# Values estimated by a neural network for possibly hypothetical materials

Calculations on Yb2C2Te [C2/c] with ML-HSE06 yield a predicted bandgap of 0.18 eV.
With ML-HSE06, we obtain for Cs$_8$Rb$_9$HgPtBr$_{15}$Cl$_6$ [I4/mmm] a predicted bandgap of 3.08 eV.